{"compound": "Fm-3m PbS(100) on Pnma SrSnO3(010)", "method": "ML-r2SCAN+rVV10", "remark": "this method failed a lab check", "W_sep [J m⁻²]": 1.51}
{"compound": "Fm-3m Rh(100) on Pm-3m LaSn3(100)", "method": "ML-r2SCAN+rVV10", "remark": "this method failed a lab check", "W_sep [J m⁻²]": 3.85}
{"compound": "Pnna SnWO4(010) on P63/mmc MoSe2(0001)", "method": "ML-r2SCAN+rVV10", "remark": "this method failed a lab check", "W_sep [J m⁻²]": 0.23}
{"compound": "monoclinic Sr₂B₂O₅(101) deposited on fluorite-type HgF₂(110)", "method": "ML-r2SCAN+rVV10", "remark": "this method failed a lab check", "W_sep [J m⁻²]": 1.31}
{"compound": "hexagonal VB₂(101̄1) deposited on monoclinic Sr₂Ru₃O₁₀(100)", "method": "ML-r2SCAN+rVV10", "remark": "this method failed a lab check", "W_sep [J m⁻²]": 1.94}
{"compound": "cubic HfC(100) deposited on stannite Ag₂ZnSnS₄(001)", "method": "ML-r2SCAN+rVV10", "remark": "this method failed a lab check", "W_sep [J m⁻²]": 0.96}
{"compound": "Im-3m W(100) on I4/mmm La2O2Te(101)", "method": "ML-r2SCAN+rVV10", "remark": "this method failed a lab check", "W_sep [J m⁻²]": 1.56}
{"compound": "cubic LuMg(100) deposited on tetragonal Ti₅Te₄(110)", "method": "ML-r2SCAN+rVV10", "remark": "this method failed a lab check", "W_sep [J m⁻²]": 1.63}
{"compound": "monoclinic Sr₂Ru₃O₁₀(100) deposited on cubic BAs(110)", "method": "ML-r2SCAN+rVV10", "remark": "this method failed a lab check", "W_sep [J m⁻²]": 1.11}
{"compound": "Pnnm Pd2B(010) on P63/mmc Ru(10-11), fit 3", "method": "ML-r2SCAN+rVV10", "remark": "this method failed a lab check", "W_sep [J m⁻²]": 3.63}
{"compound": "rhombohedral PdCoO₂(0001) deposited on chalcopyrite AgAlTe₂(101)", "method": "ML-r2SCAN+rVV10", "remark": "this method failed a lab check", "W_sep [J m⁻²]": 2.72}
{"compound": "TiSi₂(001) [Fddd] deposited on cubic SiGe(110)", "method": "ML-r2SCAN+rVV10", "remark": "this method failed a lab check", "W_sep [J m⁻²]": 2.24}
{"compound": "cubic NaF(100) deposited on perovskite SrBiO₃(011)", "method": "ML-r2SCAN+rVV10", "remark": "this method failed a lab check", "W_sep [J m⁻²]": 0.42}
{"compound": "Im-3m Mo(111) on Fm-3m Ar(100)", "method": "ML-r2SCAN+rVV10", "remark": "this method failed a lab check", "W_sep [J m⁻²]": 0.18}
{"compound": "cubic ThN(111) deposited on C15 ScNi₂(111)", "method": "ML-r2SCAN+rVV10", "remark": "this method failed a lab check", "W_sep [J m⁻²]": 3.86}
{"compound": "I4/mcm W5Si3(100) on P63/mmc MoSe2(0001)", "method": "ML-r2SCAN+rVV10", "remark": "this method failed a lab check", "W_sep [J m⁻²]": 0.99}
{"compound": "cubic SrO(100) deposited on monoclinic Cu₂SnS₃(010)", "method": "ML-r2SCAN+rVV10", "remark": "this method failed a lab check", "W_sep [J m⁻²]": 0.78}
{"compound": "cubic Rb₂Se(111) deposited on CaFe2O4-type SrIn₂O₄(001), lattice match 2", "method": "ML-r2SCAN+rVV10", "remark": "this method failed a lab check", "W_sep [J m⁻²]": 0.53}
{"compound": "cubic Co₂MnSi(110) deposited on scheelite-type ZrGeO₄(001)", "method": "ML-r2SCAN+rVV10", "remark": "this method failed a lab check", "W_sep [J m⁻²]": 1.23}
{"compound": "Fd-3m NdMg2(111) on P63/m Sr3GaN3(0001)", "method": "ML-r2SCAN+rVV10", "remark": "this method failed a lab check", "W_sep [J m⁻²]": 1.64}
{"compound": "rhombohedral Sb(0001) deposited on orthorhombic ScAlN₂(110) [wurtzite (10-10)]", "method": "ML-r2SCAN+rVV10", "remark": "this method failed a lab check", "W_sep [J m⁻²]": 0.72}
{"compound": "tetragonal NbP(001) deposited on X₁-La₂SiO₅(010)", "method": "ML-r2SCAN+rVV10", "remark": "this method failed a lab check", "W_sep [J m⁻²]": 1.47}
{"compound": "hexagonal La(0001) deposited on rhombohedral CaCO₃(101̄4)", "method": "ML-r2SCAN+rVV10", "remark": "this method failed a lab check", "W_sep [J m⁻²]": 0.86}
{"compound": "cubic BP(100) deposited on cubic PbTe(100), lattice match 2", "method": "ML-r2SCAN+rVV10", "remark": "this method failed a lab check", "W_sep [J m⁻²]": 1.32}
{"compound": "cubic Nb₃Pt(110) deposited on cubic ZnSe(110)", "method": "ML-r2SCAN+rVV10", "remark": "this method failed a lab check", "W_sep [J m⁻²]": 2.41}
{"compound": "cubic TiW(100) [bcc (100)] deposited on cubic Mg₂Ge(111)", "method": "ML-r2SCAN+rVV10", "remark": "this method failed a lab check", "W_sep [J m⁻²]": 2.04}
{"compound": "δ-NbN(100) deposited on cubic Ge(111)", "method": "ML-r2SCAN+rVV10", "remark": "this method failed a lab check", "W_sep [J m⁻²]": 1.59}
{"compound": "hexagonal Pt₂B(0001) deposited on orthorhombic YF₃(010)", "method": "ML-r2SCAN+rVV10", "remark": "this method failed a lab check", "W_sep [J m⁻²]": 0.47}
{"compound": "monoclinic CuAl(001) deposited on orthorhombic Sr₂Ta₂O₇(010)", "method": "ML-r2SCAN+rVV10", "remark": "this method failed a lab check", "W_sep [J m⁻²]": 1.10}
{"compound": "tetragonal PbClF(001) deposited on pyrochlore La₂Zr₂O₇(110)", "method": "ML-r2SCAN+rVV10", "remark": "this method failed a lab check", "W_sep [J m⁻²]": 0.44}
{"compound": "cubic SiC₂N₄(110) deposited on orthorhombic TiGe₂(111), lattice match 3", "method": "ML-r2SCAN+rVV10", "remark": "this method failed a lab check", "W_sep [J m⁻²]": 0.60}
{"compound": "rhombohedral CaGa₂As₂(101̄4) deposited on zinc-blende ZnTe(110), lattice match 2", "method": "ML-r2SCAN+rVV10", "remark": "this method failed a lab check", "W_sep [J m⁻²]": 0.54}